- BeO(11−20) (wurtzite type)–Pt(111) interface: ML-r2SCAN+rVV10 with HSE06 band edges electron barrier 6.0 eV
- SnO$_{2}$(110) (rutile type)–Au(001) interface: ML-r2SCAN+rVV10 with HSE06 band edges electron barrier 0.0 eV
- Ni(001) on Li2CO3(001) (zabuyelite structure): ML-r2SCAN+rVV10 with HSE06 band edges electron barrier 3.7 eV
- PbWO$_{4}$(001) (scheelite type)–Ni(111) interface: ML-r2SCAN+rVV10 with HSE06 band edges electron barrier 1.6 eV
- LaPO$_{4}$(001) (monazite type)–Os(0001) interface: ML-r2SCAN+rVV10 with HSE06 band edges electron barrier 3.5 eV
- K-ended KMgF$_{3}$(001) (cubic perovskite type)–Rh(111) interface: ML-r2SCAN+rVV10 with HSE06 band edges electron barrier 5.8 eV
- LaPO$_{4}$(001) (monazite type)–CuZn(110) interface: ML-r2SCAN+rVV10 with HSE06 band edges electron barrier 3.2 eV
- B$_{2}$O$_{3}$(01−11) (trigonal boria type)–Pb(111) interface: ML-r2SCAN+rVV10 with HSE06 band edges electron barrier 2.6 eV
- LaPO$_{4}$(001) (monazite type)–Pd(001) interface: ML-r2SCAN+rVV10 with HSE06 band edges electron barrier 3.9 eV
- Ir(111) on In2O3(11−20) (corundum structure): ML-r2SCAN+rVV10 with HSE06 band edges electron barrier -0.1 eV
- AlF$_{3}$(11−20) (rhombohedral trifluoride type)–Sn(100) interface: ML-r2SCAN+rVV10 with HSE06 band edges electron barrier 1.4 eV
- KBr(110) (rock salt type)–Re(0001) interface: ML-r2SCAN+rVV10 with HSE06 band edges electron barrier 2.1 eV
- LiTaO$_{3}$(10−10) (lithium niobate type)–Al(111) interface: ML-r2SCAN+rVV10 with HSE06 band edges electron barrier 0.7 eV
- NiAl(110) on BaO(001) (rock salt structure): ML-r2SCAN+rVV10 with HSE06 band edges electron barrier 0.8 eV
- Si$_{3}$N$_{4}$(0001) (α-silicon nitride structure)–In(101) interface: ML-r2SCAN+rVV10 with HSE06 band edges electron barrier 3.9 eV
- AlN(11−20) (wurtzite type)–Fe(110) interface: ML-r2SCAN+rVV10 with HSE06 band edges electron barrier 2.8 eV
- Ir(111) on SrO-ended SrTiO3(001) (cubic perovskite structure): ML-r2SCAN+rVV10 with HSE06 band edges electron barrier 1.8 eV
- Li$_{3}$PO$_{4}$(110) (lithiophosphate type)–Ir(001) interface: ML-r2SCAN+rVV10 with HSE06 band edges electron barrier 4.9 eV
- BaSO$_{4}$(001) (baryte type)–Cr(110) interface: ML-r2SCAN+rVV10 with HSE06 band edges electron barrier 3.3 eV
- TiN(001) on BeAl2O4(101) (olivine structure): ML-r2SCAN+rVV10 with HSE06 band edges electron barrier 3.7 eV
- YTaO$_{4}$(−111) (M′-fergusonite type)–Ni(111) interface: ML-r2SCAN+rVV10 with HSE06 band edges electron barrier 1.9 eV
- LiNbO$_{3}$(11−20) (lithium niobate type)–Ag(001) interface: ML-r2SCAN+rVV10 with HSE06 band edges electron barrier 0.7 eV
- BaF$_{2}$(111) (fluorite type)–Ru(0001) interface: ML-r2SCAN+rVV10 with HSE06 band edges electron barrier 3.4 eV
- LiYF$_{4}$(112) (scheelite type)–Pt(111) interface: ML-r2SCAN+rVV10 with HSE06 band edges electron barrier 5.2 eV
- Mg$_{2}$SiO$_{4}$(100) (olivine type)–Ru(0001) interface: ML-r2SCAN+rVV10 with HSE06 band edges electron barrier 3.4 eV
- Pb(111) on YTaO4(010) (M′-fergusonite structure): ML-r2SCAN+rVV10 with HSE06 band edges electron barrier 1.0 eV
- ZnWO$_{4}$(010) (wolframite type)–Sb(0001) interface: ML-r2SCAN+rVV10 with HSE06 band edges electron barrier 0.9 eV
- Pt3Sn(111) on HfO2(100) (polar orthorhombic hafnia structure): ML-r2SCAN+rVV10 with HSE06 band edges electron barrier 2.3 eV
- Ir(001) on Ga2O3(0001) (corundum structure): ML-r2SCAN+rVV10 with HSE06 band edges electron barrier 1.9 eV
- Sr-ended SrSnO$_{3}$(010) (orthorhombic perovskite type)–Pb(001) interface: ML-r2SCAN+rVV10 with HSE06 band edges electron barrier 0.6 eV
- Sb(0001) on ZrSiO4(100) (zircon structure): ML-r2SCAN+rVV10 with HSE06 band edges electron barrier 2.0 eV
- Ni(111) on BiOCl(001) (matlockite structure): ML-r2SCAN+rVV10 with HSE06 band edges electron barrier -0.1 eV